Estimates, from a fitted model

# ML-estimated Debye temperature [K]; ML-estimated highest Γ-point phonon frequency [cm⁻¹]; ML-estimated bulk modulus [GPa]; ML-estimated total thermal conductivity [W/(m K)]; ML-estimated melting temperature T_m [K]
Sr0.985Ba0.007V0.95Mo0.05O2.91 570 669 180 12.2 2200
Ge2O7W 429 1052 81 4.47 1400
FePt2Sc 280 232 179 24.2 1800
Co16Mg32O63 610 696 150 6.7 1700
Pt8Ta 255 186 277 31.5 2000
In6MgMn6 284 250 72 7.4 1100
Br3CoIn2 141 236 19.8 1.07 670
VBNi2 490 553 233 16.8 1600
NaP2CdSe6 180 475 27.8 1.15 890
Lu6Sb2Hg3Se15 185 227 55 0.67 1300
Na6Cd3.2Ge12.8Au7 209 240 63 25.4 830
Os2P [P4/nmm] 363 417 316 18.8 2200
AlPd2Si 300 351 163 26.2 1400
Co2Os2N7 471 877 234 26.1 1300
Sr2Mn2CuP2O2 314 491 75 2.51 1600
SiZn2 [Fm-3m] 404 252 77 12.2 980
As0.2Hf0.8 240 245 127 8.6 2300
Fe6GdSn6 332 275 108 7.9 1400
Al2EuPt2 213 305 109 22.6 1700
Ca3Cu13Sr2 275 241 64 53 1000
Pb0.7Sn0.23Se0.77S0.3 176 112 46.8 0.71 1100
Sr8Ga13.8Si32.2 370 422 74 13.0 1000
Ni0.9Sn0.1 [Fm-3m] 393 279 180 53 1600
P3S5 219 590 13.2 2.95 590